compound	symmetry	case	functional	remark	result
amorphous SiO2/HfO2 with a mixed-oxide dipole layer (75% Sc, 25% Li)	-	-	ML-r2SCAN	a learned potential made the glass; this method failed a lab check; the HfO2 is largely crystalline	threshold shift -0.406 V
Al2O3-La2O3-TiO2 glass (molar ratio 50:22.4:27.6)	-	-	ML-r2SCAN+rVV10	a learned potential made the glass	Young's modulus 110 GPa
amorphous Te50C50 at 2.449 g/cm³	-	-	ML-r2SCAN+rVV10	a learned potential made the glass	Young's modulus 69 GPa
orthorhombic indium(I) tetrafluoroborate (InBF4)	Pnma	-	ML-r2SCAN	without LO-TO splitting	top optical phonon 1145 cm-1
B2O3-ZnO glass (molar ratio 41.8:58.2)	-	-	ML-r2SCAN with HSE06's shift	a learned potential made the glass; this method failed a lab check	predicted Tauc gap 4.77 eV
Al0.4375Ga0.5625As/Al0.4375Ga0.5625As0.75P0.25 on GaAs(001)	-	-	ML-HSE06 with spin–orbit coupling	this method failed a lab check	electron barrier from the first layer into the second -0.10 eV
Al0.6875In0.3125As/InP heterostructure on a (001) In0.0625Ga0.9375Sb substrate	-	-	ML-HSE06 with spin–orbit coupling	this method failed a lab check	hole barrier from the first layer into the second 0.14 eV
orthorhombic Bi3Ir2Rb2Y	Cmcm	(011) surface	ML-r2SCAN	-	work function 2.95 eV